Compound & Symmetry & Theory & m$_{e}$*[001] [mₑ] \\
\hline
K12ZrGa6O17 & P-4 & ML-r2SCAN+U & 0.48 \\
Ba$_{3}$GeS$_{5}$ & P4/ncc & ML-r2SCAN & 0.79 \\
FeGaSm$_{3}$Rb$_{2}$S$_{8}$ & P-3m1 & ML-r2SCAN & 3.3 \\
In$_{2}$Tl$_{9}$NbH$_{6}$F$_{12}$ & P-3m1 & ML-r2SCAN & 1.16 \\